Estimates, from a fitted model

# ML-estimated band gap [electron volts]
CuGa0.2In0.8Te2 = 1.05
selenium hydride = 4.24
MgGe0.05Si0.95O3 = 8.02
Al2CoS4 = 1.95
Rb3ClO = 2.81
Ba2SiTe2S2 = 2.42
BiSbTeS2 = 0.42
Gd(AlS2)3 = 2.89